Formula  Symmetry  System  Functional  Remark  Result
ZrIr4Zn6  I-42m  -  ML-DFT (r2SCAN)  -  predicted VBM–CBM gap 0.0 eV
largely disordered Zr₃Pt on top of a-ZrO₂  -  -  ML-DFT (r2SCAN)  a learned potential made the glass  W_sep (unrelaxed) 4.4 J/m^2
HgAlBr₄  P-1  -  ML-DFT (r2SCAN)  -  clamped-ion dielectric permittivity ε(∞) 3.6
Ba₂LuAg₅S₆  C2/m  F_S defect, in the growth that favours it most  ML-r2SCAN+rVV10 with HSE06 band edges  further charges may be stable  defect formation energy with EF halfway between the VBM and CBM 1.7 eV
zinc oxide (000-1) contacted by YGa  -  -  ML-r2SCAN with HSE06 band edges  this method failed a lab check  electron injection barrier -0.2 eV
Ti2GaAl6  C2/m  (40-1) surface  ML-DFT (PBEsol)  -  surface energy σ 1.4 J/m^2
GaCuSn₂O₈  P-1  -  ML-DFT (r2SCAN)  -  electron effective mass m* 4 m_e
Zr₃H₆Ru₃Br  I-4m2  -  ML-DFT (r2SCAN)  -  compression modulus 120 GPa
junction between In₀.₆₂₅Al₀.₃₇₅As₀.₉₃₇₅P₀.₀₆₂₅ and In₀.₂₅Al₀.₇₅As₀.₈₇₅P₀.₁₂₅ (substrate: GaAs(001))  -  -  ML-HSE06+SOC  this method failed a lab check  electron barrier from In₀.₆₂₅Al₀.₃₇₅As₀.₉₃₇₅P₀.₀₆₂₅ into In₀.₂₅Al₀.₇₅As₀.₈₇₅P₀.₁₂₅ 0.2 eV
Y₃Pd₂C₄  P-3m1  neutral V_C defect, C-rich  ML-DFT (r2SCAN)  -  E_form 0.9 eV
In₃O₅  Cmcm  -  ML-DFT (r2SCAN)  -  ΔHf -1.6 eV atom⁻¹
La₄Ti₂₀AlSe₂₂  I4/mmm  -  ML-DFT (r2SCAN)  -  ΔHf -1.4 eV atom⁻¹
K₃O₃PS  P2₁/m  Tm dopant on a K site  ML-r2SCAN with HSE06 band edges  further charges may be stable; 4f levels left out  E(+/0) - E_VBM 4.3 eV
Au₆TeO₁₂  R-3  (0001) surface  ML-DFT (r2SCAN)  -  valence band maximum below the vacuum level 7.1 eV
amorphous B-doped SiO₂ (7 cation % B)  -  -  ML-r2SCAN with HSE06's shift  a learned potential made the glass; this method failed a lab check  predicted Tauc gap 8.2 eV
junction between sodium niobate and potassium tantalate (substrate: KTaO₃(001))  -  -  an ML model of a dielectric-dependent hybrid+SOC  this method failed a lab check  electron barrier from NaNbO₃ into KTaO₃ 0.4 eV